Estimated by a model fitted to DFT

When Sc₃InN(110) grown on InGaSb₂(100) [zincblende (110)] is calculated with surrogate r2SCAN+rVV10 (remark: this method failed a lab check: work of separation), the work of separation per unit area is 2.11 J/m^2.

When TiAl(001) grown on TiSi₂(010) [Cmcm] is calculated with surrogate r2SCAN+rVV10, the work of separation per unit area is 4.89 J/m^2.